an ML model of a dielectric-dependent hybrid with spin–orbit coupling gives LaSc0.5In0.5O3/KTaO3 on KTa0.75Nb0.25O3(001) (remark: this method failed a lab check) a conduction band offset of KTaO3 with respect to LaSc0.5In0.5O3 of -2.85 eV.
an ML model of a dielectric-dependent hybrid with spin–orbit coupling predicts that Ba0.5Sr0.5Zr0.75Ti0.25O3/KTa0.5Nb0.5O3 on KTaO3(001) (remark: this method failed a lab check) has a conduction band offset of KTa0.5Nb0.5O3 with respect to Ba0.5Sr0.5Zr0.75Ti0.25O3 of -1.12 eV.
an ML model of a dielectric-dependent hybrid with spin–orbit coupling gives KTaO3/KNb0.75Ta0.25O3, coherently strained to (001)-oriented NdScO3 (remark: this method failed a lab check) a conduction band offset of KTa0.25Nb0.75O3 with respect to KTaO3 of -0.59 eV.
an ML model of a dielectric-dependent hybrid with spin–orbit coupling predicts that CaHfO3/CaTiO3 on LaAlO3(001) (remark: this method failed a lab check) has a conduction band offset of CaTiO3 with respect to CaHfO3 of -2.34 eV.
an ML model of a dielectric-dependent hybrid with spin–orbit coupling gives β-Al1.5Ga0.5O3/β-Al0.75In0.25GaO3 on β-Ga2O3(010) (remark: this method failed a lab check) a conduction band offset of β-Al0.75In0.25GaO3 with respect to β-Al1.5Ga0.5O3 of -0.95 eV.
an ML model of a dielectric-dependent hybrid with spin–orbit coupling gives β-Al0.75In0.5Ga0.75O3/β-In0.5Al1.5O3, coherently strained to (−201)-oriented β-Al0.5In0.25Ga1.25O3 (remark: this method failed a lab check) a conduction band offset of β-Al1.5In0.5O3 with respect to β-Al0.75In0.5Ga0.75O3 of 0.78 eV.
an ML model of a dielectric-dependent hybrid with spin–orbit coupling gives NaSbO3/BaTiO3, coherently strained to (001)-oriented AgNbO3 (remark: this method failed a lab check) a conduction band offset of BaTiO3 with respect to NaSbO3 of 1.09 eV.
an ML model of a dielectric-dependent hybrid with spin–orbit coupling gives Ag0.5K0.5NbO3/SrSnO3, coherently strained to (001)-oriented SrHf0.5Ge0.5O3 (remark: this method failed a lab check) a conduction band offset of SrSnO3 with respect to K0.5Ag0.5NbO3 of 0.80 eV.
an ML model of a dielectric-dependent hybrid with spin–orbit coupling gives La0.5Bi0.5ScO3/Ba0.5Sr0.5TiO3 on Sr0.5Pb0.5TiO3(001) (remark: this method failed a lab check) a conduction band offset of Ba0.5Sr0.5TiO3 with respect to La0.5Bi0.5ScO3 of -1.20 eV.
an ML model of a dielectric-dependent hybrid with spin–orbit coupling predicts that SrZrO3/NaSbO3, coherently strained to (001)-oriented LaGaO3 (remark: this method failed a lab check) has a conduction band offset of NaSbO3 with respect to SrZrO3 of -2.99 eV.
an ML model of a dielectric-dependent hybrid with spin–orbit coupling predicts that La0.5Bi0.5Al0.5Sc0.5O3/K0.5Na0.5SbO3 on PbSnO3(001) (remark: this method failed a lab check) has a conduction band offset of K0.5Na0.5SbO3 with respect to La0.5Bi0.5Al0.5Sc0.5O3 of -2.96 eV.
an ML model of a dielectric-dependent hybrid with spin–orbit coupling gives AgNbO3/KTaO3, coherently strained to (001)-oriented SrTiO3 (remark: this method failed a lab check) a conduction band offset of KTaO3 with respect to AgNbO3 of 0.61 eV.
an ML model of a dielectric-dependent hybrid with spin–orbit coupling gives β-Al2O3/β-Al0.75In0.25GaO3 on β-Ga2O3(010) (remark: this method failed a lab check) a conduction band offset of β-Al0.75In0.25GaO3 with respect to β-Al2O3 of -1.49 eV.
an ML model of a dielectric-dependent hybrid with spin–orbit coupling gives β-In0.25Al0.75GaO3/β-Ga1.5Al0.5O3, coherently strained to (010)-oriented β-Al1.25Ga0.75O3 (remark: this method failed a lab check) a conduction band offset of β-Al0.5Ga1.5O3 with respect to β-Al0.75In0.25GaO3 of 0.03 eV.
an ML model of a dielectric-dependent hybrid with spin–orbit coupling gives SrHf0.75Zr0.25O3/KNbO3, coherently strained to (001)-oriented BaTiO3 (remark: this method failed a lab check) a conduction band offset of KNbO3 with respect to SrZr0.25Hf0.75O3 of -2.91 eV.
an ML model of a dielectric-dependent hybrid with spin–orbit coupling gives β-Ga1.75In0.25O3/β-In0.5Al0.5GaO3, coherently strained to (010)-oriented β-AlIn0.25Ga0.75O3 (remark: this method failed a lab check) a conduction band offset of β-Al0.5In0.5GaO3 with respect to β-In0.25Ga1.75O3 of 0.12 eV.
an ML model of a dielectric-dependent hybrid with spin–orbit coupling gives SrHf0.75Zr0.25O3/LaScO3, coherently strained to (001)-oriented SrSnO3 (remark: this method failed a lab check) a conduction band offset of LaScO3 with respect to SrZr0.25Hf0.75O3 of 0.45 eV.
an ML model of a dielectric-dependent hybrid with spin–orbit coupling gives LaYO3/Ba0.5Ca0.5Zr0.25Hf0.75O3, coherently strained to (001)-oriented SrHf0.75Ti0.25O3 (remark: this method failed a lab check) a conduction band offset of Ba0.5Ca0.5Zr0.25Hf0.75O3 with respect to LaYO3 of -1.53 eV.
an ML model of a dielectric-dependent hybrid with spin–orbit coupling gives Sr0.5Pb0.5Zr0.75Hf0.25O3/Ba0.5Sr0.5Hf0.25Ti0.75O3, coherently strained to (001)-oriented Sr0.5Pb0.5Zr0.25Hf0.75O3 (remark: this method failed a lab check) a conduction band offset of Ba0.5Sr0.5Hf0.25Ti0.75O3 with respect to Sr0.5Pb0.5Zr0.75Hf0.25O3 of -1.49 eV.
an ML model of a dielectric-dependent hybrid with spin–orbit coupling predicts that SrSn0.5Zr0.5O3/Pb0.5Sr0.5SnO3, coherently strained to (001)-oriented Ba0.5Pb0.5SnO3 (remark: this method failed a lab check) has a conduction band offset of Sr0.5Pb0.5SnO3 with respect to SrZr0.5Sn0.5O3 of -2.50 eV.
an ML model of a dielectric-dependent hybrid with spin–orbit coupling gives β-Ga1.25Al0.75O3/β-Y1.75Lu0.25O3, coherently strained to (001)-oriented β-Ga2O3 (remark: this method failed a lab check) a conduction band offset of β-Lu0.25Y1.75O3 with respect to β-Al0.75Ga1.25O3 of 1.35 eV.
an ML model of a dielectric-dependent hybrid with spin–orbit coupling predicts that La0.5Y0.5Al0.25Sc0.75O3/LaSc0.75Y0.25O3 on PbHf0.75Ti0.25O3(001) (remark: this method failed a lab check) has a conduction band offset of LaSc0.75Y0.25O3 with respect to La0.5Y0.5Al0.25Sc0.75O3 of 0.04 eV.
an ML model of a dielectric-dependent hybrid with spin–orbit coupling predicts that β-Al0.5In0.25Ga1.25O3/β-In0.25Al0.75GaO3, coherently strained to (001)-oriented β-Al1.25Ga0.75O3 (remark: this method failed a lab check) has a conduction band offset of β-Al0.75In0.25GaO3 with respect to β-Al0.5In0.25Ga1.25O3 of 0.28 eV.
an ML model of a dielectric-dependent hybrid with spin–orbit coupling predicts that β-Al0.75In0.5Ga0.75O3/β-Al0.75In0.25GaO3 on β-Al0.75Ga1.25O3(001) (remark: this method failed a lab check) has a conduction band offset of β-Al0.75In0.25GaO3 with respect to β-Al0.75In0.5Ga0.75O3 of 0.46 eV.